Calculated results with some random noise added

AlN (aluminium nitride), defect pair of Sc at the Al position and S at the N position | approximate HSE06 | binding energy (isolated defects minus complex) for Fermi energy at the conduction band edge 0.03 eV
α-quartz GeO2 [P3121], Y on Ge's site next to Y on Ge's site | approximate HSE06 (remark: Y_Ge can rearrange into a lower defect) | binding energy (isolated defects minus complex) for (Y_Ge–Y_Ge)^{0} from Y_Ge^{0} + Y_Ge^{0} 2.53 eV
2H-molybdenum(IV) sulfide [P63/mmc], molybdenum divacancy | approximate HSE06 (remark: v_Mo–v_Mo(-3) may not be converged; v_Mo–v_Mo can rearrange into a lower defect) | binding energy (isolated defects minus complex) for (V_Mo–V_Mo)^{-3} from V_Mo^{-2} + V_Mo^{-1} 1.49 eV
alpha-quartz silicon(IV) oxide [P3221], defect pair of an interstitial K atom and Zr at the Si position | approximate HSE06 (remark: the host may rearrange around Zr_Si–K_i(-1); Zr_Si–K_i(-1) may not be converged; the host may rearrange around K_i(-1)) | binding energy (isolated defects minus complex) for (Zr_Si–K_i)^{-1} from Zr_Si^{0} + K_i^{-1} 0.83 eV
sapphire (aluminium oxide), defect pair of a vacancy on the Al sublattice and Hf at the Al position | approximate HSE06 (remark: v_Al can rearrange into a lower defect) | binding energy (isolated defects minus complex) for (Hf_Al–V_Al)^{+1} from Hf_Al^{+1} + V_Al^{0} 0.93 eV
monoclinic hafnium dioxide, defect pair of S at the O position and Al at the Hf position | approximate HSE06 (remark: a level of Al_Hf–S_O may be missing) | binding energy (isolated defects minus complex) for neutral defects 2.52 eV
GaN (gallium mononitride), defect pair of a vacancy on the N sublattice and P at the N position | approximate HSE06 | binding energy (isolated defects minus complex) for neutral defects 1.25 eV